Neural-network predictions for possibly hypothetical materials (not simulated directly):

With ML-r²SCAN, we obtain for amorphous boron magnesium oxynitride (Mg/(B+Mg) = 0.38, N/(N+O) = 0.06) (remark: a learned potential made the glass) a static dielectric constant of 6.29.

With ML-r²SCAN, we obtain for trigonal Y$_{4}$ZnSe$_{2}$S in P$\bar{3}$m1 an estimated band gap of 0.00 eV.

With ML-r²SCAN+rVV10 with HSE06 band edges, we obtain for the MgGeP$_{2}$(001)/MgO(100) heterointerface a valence offset (film less substrate) of 1.47 eV.

With ML-HSE06, we obtain for tetragonal Tl$_{2}$MnGeSe$_{4}$ in I$\bar{4}$2m an estimated band gap of 1.22 eV.